Surrogate-model predictions

monoclinic HfO2, In on Hf's site next to interstitial C by estimated HSE06 (remark: shallow levels aren't counted) -> E(0/-1) − E_VBM 3.39 eV